Compound & Method & Remark & Electron barrier [eV] \\
\hline
interface between amorphous Ho$_{0.5}$Zn$_{0.5}$O$_{1.07}$N$_{0.12}$ and 1L MoS$_2$ & ML-r²SCAN with hybrid band edges & a learned potential made the glass; this method failed a lab check; 4f levels left out & 2.05 \\
interface between amorphous LaO$_{0.33}$N$_{0.78}$ and 4H-SiC & ML-r²SCAN with hybrid band edges & a learned potential made the glass; this method failed a lab check & -0.79 \\
amorphous BTbO3 on monolayer WS2 & ML-r²SCAN with hybrid band edges & a learned potential made the glass; this method failed a lab check; 4f levels left out & 2.92 \\
interface between amorphous Ta$_2$O$_5$ and 1L WSe$_2$ & ML-r²SCAN with hybrid band edges & a learned potential made the glass; this method failed a lab check & 0.24 \\